Surrogate-model predictions for known or invented materials (not simulated directly).

[ML-PBEsol] Zn8Si7O24(PO4) in Cm: shear modulus G = 32 GPa
[ML-r2SCAN] Ni13Zn3 in Im-3m: shear modulus G = 88 GPa
[ML-r2SCAN] Lu2HgO4 in C2/m: shear modulus G = 52 GPa
[ML-r2SCAN] La3NiO4 in R-3m: shear modulus G = 49 GPa